compound & symmetry & functional & imaginary dielectric function ε$_2$ (interband only) at 0.5 eV \\
\hline
Hf$_4$Zr$_4$Zn$_2$Ir$_3$Rh$_3$ & Pmmm & ML-DFT-r2SCAN & 65 \\
La2PdOs3Si4 & P-4m2 & ML-DFT-r2SCAN & 53 \\
ScRh$_3$Al$_2$ & P4/mmm & ML-DFT-r2SCAN & 43.9 \\
Cr$_4$BiSb$_2$Te & P2/m & ML-r2SCAN+rVV10 & 27.6 \\
Sr2As & Fm-3m & ML-r2SCAN+rVV10 & 0.61 \\
Nb$_2$Fe$_3$Co & P6$_3$/mmc & ML-DFT-r2SCAN & 106 \\
MnAgAu$_4$Al$_2$ & R-3m & ML-DFT-r2SCAN & 72 \\
La$_6$Al$_{12}$Zn$_5$InPd$_9$Pt & P-4m2 & ML-DFT-r2SCAN & 95 \\
VSc4Ru & Cmmm & ML-DFT-r2SCAN & 38.5 \\
La$_6$Zn$_2$C & P2$_1$/c & ML-DFT-r2SCAN & 74 \\
La2NiCo & I4mm & ML-r2SCAN+rVV10 & 58 \\
Sc$_3$HfN$_3$ & Pm-3m & ML-DFT-r2SCAN & 28.3 \\
V$_4$SiNi & R-3m & ML-DFT-r2SCAN & 90 \\
Hf$_2$Pd$_9$Si & P4/mmm & ML-DFT-r2SCAN & 17.0 \\
SrLaMg$_2$Ga$_5$Pd$_4$Au & P-6m2 & ML-DFT-r2SCAN & 86 \\
La$_3$Ti$_{16}$Si$_2$Pd$_2$N$_{17}$ & R3m & ML-DFT-r2SCAN & 75 \\
Y$_2$RuRhGa & Imm2 & ML-DFT-r2SCAN & 52 \\
Sr4Cu3Ag & Pmm2 & ML-DFT-r2SCAN & 48 \\
Ti2CoY & Pm-3m & ML-DFT-r2SCAN & 50 \\
In$_2$GaBi$_2$ & Ibam & ML-r2SCAN+rVV10 & 162 \\
Ca$_3$PtSn$_5$ & P-62m & ML-DFT-r2SCAN & 43.3 \\
YCrZn$_3$ & P2$_1$/m & ML-DFT-r2SCAN & 60 \\
TiAgZnP & Pmmm & ML-DFT-r2SCAN & 38.7 \\
Ca$_6$Si$_3$Rh$_3$Au$_4$ & P-6m2 & ML-DFT-r2SCAN & 50 \\
Pd$_3$Cu$_2$Ag$_2$ & C2/m & ML-DFT-r2SCAN & 41.2 \\
Y$_5$AgGa$_4$ & P4/mmm & ML-DFT-r2SCAN & 27.2 \\
Hf$_2$Ga$_2$N & P6$_3$/mmc & ML-DFT-r2SCAN & 33.2 \\
Nb6C2PSb3 & C2/m & ML-DFT-r2SCAN & 56 \\
Fe2PdSi & Pm-3m & ML-DFT-r2SCAN & 34.1 \\
Sc$_3$NiN & Pnma & ML-DFT-r2SCAN & 43.2 \\
CaMo$_6$Te$_8$ & R-3 & ML-r2SCAN+rVV10 & 17.2 \\
K$_4$Ca$_4$Ga$_3$Ag$_2$Au$_3$ & Cmmm & ML-DFT-r2SCAN & 48 \\